| Crystal | Space group | System | Theory | Remark | Transition level above valence band (0/-1) [eV] |
|---|---|---|---|---|---|
| InP | F-43m | Mg on In's site | ML-HSE06 | further charges may be stable | 0.04 |
| Mg3TeSe2 | Cc | N on Te's site | ML-DD-RSH-CAM | further charges may be stable | 0.78 |
| WMoS₄ | Cmm2 | interstitial H atom | ML-DD-RSH-CAM | further charges may be stable | 1.25 |
| Zn₂AlO₂N | Cmc2₁ | Co at the Zn position | ML-r2SCAN with HSE06 band edges | further charges may be stable | 3.69 |
| C₈H₁₄O₁₀S₂ | P2₁ | antisite O on the H sublattice | ML-r2SCAN+rVV10 with HSE06 band edges | further charges may be stable | 3.17 |
| C19H20O | Cmc21 | N on O's site | ML-HSE06 | further charges may be stable | 2.72 |
| Ba₅Sb₄ | Cmce | Si at the Sb position | ML-r2SCAN+rVV10 with HSE06 band edges | further charges may be stable | 0.18 |
| C₁₆H₁₄N₂O₄ | P-1 | Cl at the O position | ML-HSE06 | further charges may be stable | 3.27 |
| HfZr₃O₈ | I-42m | Tb at the Zr position | ML-DD-RSH-CAM | further charges may be stable; 4f levels left out | 1.37 |
| Ag3NbSe2S2 | Cmm2 | interstitial H | ML-HSE06 | further charges may be stable | 1.54 |
| Cs₂NaGe₃As | P2₁3 | Cs-site vacancy | ML-r2SCAN with HSE06 band edges | further charges may be stable | 0.26 |
| In₃NbTe₄ | P-43m | Ti at the Nb position | ML-HSE06 | further charges may be stable | 0.09 |
| MgSn(BO3)2 | R-3 | N on O's site | ML-HSE06 | further charges may be stable | 3.28 |
| IrF₃ | R-3c | S at the F position | ML-HSE06 | further charges may be stable | 2.53 |
| Nb₂PS₁₀ | P2₁2₁2 | Br at the S position | ML-r2SCAN+rVV10 with HSE06 band edges | further charges may be stable | 0.94 |
| MgIn₂S₄ | Fd-3m | Co at the Mg position | ML-r2SCAN with HSE06 band edges | further charges may be stable | 2.63 |
| GdBi₃Se₆ | P2₁/m | Fe at the Gd position | ML-HSE06 | further charges may be stable | 0.19 |
| ZnBeGe2N4 | I-4 | C on N's site | ML-DD-RSH-CAM | further charges may be stable | 1.90 |
| YSc₂In₃Se₆ | C2/m | interstitial H atom | ML-HSE06 | further charges may be stable | 0.00 |
| CaGa₂O₄ | Fd-3m | Li at the Ca position | ML-r2SCAN with HSE06 band edges | further charges may be stable | 1.37 |
| Lu₂O₃ | Ia-3 | N at the O position | ML-HSE06 | further charges may be stable | 2.36 |
| RbHfF5 | Cmce | Ta on Hf's site | ML-HSE06 | further charges may be stable | 8.40 |
| Ga₁₀Ag₂Sb₂Te₁₉ | P-42m | Ag-site vacancy | ML-HSE06 | further charges may be stable | 0.06 |
| Zn4Te3Se | P-43m | N on Te's site | ML-HSE06 | further charges may be stable | 0.08 |